Neural-network predictions for possibly hypothetical materials (not calculations):

## Te14H18MgO6 in P21/c
ML-r2SCAN+SOC results
valence spin splitting: 0.00 meV

## Rb2SrI2Cl2 in Cc
ML-r2SCAN+SOC results
valence spin splitting: 0.43 meV

## Na2Li2TiS4 in I-42m
ML-r2SCAN+SOC results
valence spin splitting: 0.02 meV

## Sr2Ca2Bi2O in R3
ML-r2SCAN+SOC results
valence spin splitting: 0.02 meV